All results below come from a machine-learned surrogate that estimates what the named method would give; none is a calculation or measurement. Some random noise has been added.

If you need the Eb (positive means attraction) for neutral pair from neutral constituents for a vacancy of Al next to interstitial Cu in α-Al2O3 (R-3c), surrogate HSE06 gives about 10.34 eV.
The Eb (energy cost of separating the pair) for neutral defects obtained with surrogate HSE06 for a pair made of P substituting for Zn and Hf in an interstitial position (P_Zn–Hfᵢ) in cubic SZn is 4.12 eV.
Method: surrogate HSE06; property: pair binding energy (energy of the isolated neutral defects minus that of the neutral pair); structure: the nearest-neighbour pair of hydrogen occupying one Mo site and lithium substituting for Te in ML MoTe2; value: 1.8 eV.
For Bi on O's site next to N on O's site in rutile SnO2 (P42/mnm), the E_bind (neutral pair from neutral constituents, positive means attraction) expected from surrogate HSE06 is 1.61 eV.
For Cl_P-W_i in 3C-gallium monophosphide, surrogate HSE06 gives the binding energy (positive if they attract) (between neutral defects) as 1.1 eV.
According to surrogate HSE06, the complex binding energy (positive means attraction) for neutral pair from neutral constituents for the W–Au complex (Wᵢ–Au_{Si}) in 4H-SiC (P6₃mc) equals 4.2 eV.
Checked the surrogate HSE06 pairing energy (neutral defects, energy cost of separating the pair) for B on C's site next to Be on C's site in C (Fd-3m) and got about 1.6 eV.
For a vacancy of C next to interstitial Na in C (Fd-3m), surrogate HSE06 gives the E_bind for neutral pair from neutral constituents (positive if bound) as 8.7 eV.
[surrogate HSE06] The binding energy of the complex for neutral pair from neutral constituents (isolated defects minus complex) for the Hf_i–Ta_i pair in 4H-SiC (#186) is 2.7 eV.
Method: surrogate HSE06; property: Eb (energy cost of separating the pair) for neutral pair from neutral constituents; structure: gold at an interstitial site next to fluorine incorporated on the tellurium sublattice (Au_i–F_Te) in cubic ZnTe; value: 1.6 eV.
This section concerns a hafnium atom occupying a boron lattice site next to a chlorine atom occupying a nitrogen lattice site in hexagonal boron nitride, whose association energy (neutral defects, positive means attraction) in surrogate HSE06 is 4.2 eV.
The surrogate HSE06 association energy (neutral pair from neutral constituents, > 0 is attractive) for an In_Zr-Crᵢ pair in monoclinic ZrO₂ is about 4.6 eV.
With the surrogate HSE06 functional, the binding energy (positive if they attract) (between neutral defects) for the F-Se pair (F_{i}–Se_{P}) in zinc-blende gallium phosphide (F-43m, no. 216) works out to 2.3 eV.
The surrogate HSE06 data give the E$_{bind}$ (positive if bound) for neutral defects for a nearest-neighbor Ag$_\text{Si}$–Pd$_\text{Si}$ pair in 3C-SiC (F-43m, cubic) as about 1.25 eV.
